Surrogate-model predictions

Compound; Space group; Case; Theory; Result
monoclinic HfO2; -; Ba on the Hf site paired with interstitial N (Ba(Hf)–N(i)); surrogate HSE06 hybrid DFT; E_b for (Ba(Hf)–N(i))^- from Ba(Hf)^2- + N(i)^+ (isolated defects minus complex) 1.45 eV
4H-SiC; P63mc; In on C's site next to In on C's site; surrogate HSE06 hybrid DFT; E_b for (In(C)–In(C))^0 from In(C)^0 + In(C)^0 (isolated defects minus complex) 0.99 eV